{"formula": "amorphous Y37Si34Ta29 oxide", "xc": "ML-HSE06 hybrid DFT", "remark": "a learned potential made the glass", "predicted bandgap with tail states [eV]": 5.16}
{"formula": "glassy Ge–Si–Te–S (41 at.% Ge, 3 at.% Si, 22 at.% Te and 34 at.% S)", "xc": "ML-r²SCAN+D3", "remark": "a learned potential made the glass", "predicted gap without tail states [eV]": 1.40}
{"formula": "amorphous Si28Se38Te34", "xc": "ML-HSE06 hybrid DFT", "remark": "a learned potential made the glass", "predicted gap without tail states [eV]": 2.19}
{"formula": "glassy Ge–Se–S (26 at.% Ge, 52 at.% Se and 22 at.% S)", "xc": "ML-r²SCAN+D3", "remark": "a learned potential made the glass", "predicted gap without tail states [eV]": 1.94}
{"formula": "glassy aluminum strontium oxynitride (Al0.84Sr0.16O0.832N0.392)", "xc": "ML-HSE06 hybrid DFT", "remark": "a learned potential made the glass", "predicted bandgap with tail states [eV]": 3.73}
{"formula": "glassy As–Se–S (24 at.% As, 41 at.% Se and 35 at.% S)", "xc": "ML-HSE06 hybrid DFT", "remark": "a learned potential made the glass", "predicted gap without tail states [eV]": 2.42}
{"formula": "glassy Si0.39La0.36Ti0.18Sc0.07Ox", "xc": "ML-r2SCAN meta-GGA", "remark": "a learned potential made the glass", "predicted bandgap with tail states [eV]": 3.58}
{"formula": "glassy Ga–Si–As–Te (10 at.% Ga, 14 at.% Si, 31 at.% As and 45 at.% Te)", "xc": "ML-HSE06 hybrid DFT", "remark": "a learned potential made the glass", "predicted gap without tail states [eV]": 1.57}
{"formula": "glassy silicon yttrium aluminum oxynitride (Si0.52Y0.35Al0.13O1.346N0.276)", "xc": "ML-HSE06 hybrid DFT", "remark": "a learned potential made the glass", "predicted bandgap with tail states [eV]": 4.76}
{"formula": "amorphous Si51Al34Ti15 oxide", "xc": "ML-HSE06 hybrid DFT", "remark": "a learned potential made the glass", "predicted bandgap with tail states [eV]": 4.46}
{"formula": "glassy silicon titanium oxynitride (Si0.95Ti0.05O1.607N0.262)", "xc": "ML-HSE06 hybrid DFT", "remark": "a learned potential made the glass", "predicted bandgap with tail states [eV]": 3.80}
{"formula": "glassy tantalum aluminum strontium oxynitride (Ta0.53Al0.45Sr0.02O1.731N0.192)", "xc": "ML-r2SCAN meta-GGA", "remark": "a learned potential made the glass", "predicted bandgap with tail states [eV]": 3.20}
{"formula": "amorphous Si77Al12Sc11 oxide", "xc": "ML-r2SCAN meta-GGA", "remark": "a learned potential made the glass", "predicted bandgap with tail states [eV]": 4.54}
{"formula": "glassy Ga–Ge–Sb–Se (15 at.% Ga, 16 at.% Ge, 29 at.% Sb and 40 at.% Se)", "xc": "ML-HSE06 hybrid DFT", "remark": "a learned potential made the glass", "predicted gap without tail states [eV]": 1.60}
{"formula": "amorphous La48Si29Ta23 oxynitride with 39% N", "xc": "ML-HSE06 hybrid DFT", "remark": "a learned potential made the glass", "predicted bandgap with tail states [eV]": 3.77}
{"formula": "amorphous As62Al20Sr18 oxide", "xc": "ML-HSE06 hybrid DFT", "remark": "a learned potential made the glass", "predicted bandgap with tail states [eV]": 4.68}